Properties predicted by machine learning for real and hypothetical materials:

At the ML-r2SCAN level, ScIr3Ge7 (Pbca, orthorhombic) shows a bulk elastic modulus of 154 GPa.
According to ML-r2SCAN, RbTaTeO6 (Imma, orthorhombic) has a bulk elastic modulus of 135 GPa.
At the ML-r2SCAN+rVV10 level, KAlTe3H2Ru2 (R3m, rhombohedral) shows a bulk elastic modulus of 47.1 GPa.
According to ML-r2SCAN+rVV10, AlTa6C3S6 (Fmm2, orthorhombic) has a bulk elastic modulus of 135 GPa.
At the ML-r2SCAN+rVV10 level, C8H24N7Ta (C2/m) shows a bulk elastic modulus of 12.5 GPa.
At the ML-r2SCAN level, Zr4V2Co5P4Rh5 (C2/m, monoclinic) shows a bulk elastic modulus of 212 GPa.
At the ML-r2SCAN+D4 level, YC4F19 (I4/mcm) shows a bulk elastic modulus of 17.6 GPa.
According to ML-r2SCAN+rVV10, Y2MgCdSe5 (C2/c, monoclinic) has a bulk elastic modulus of 63 GPa.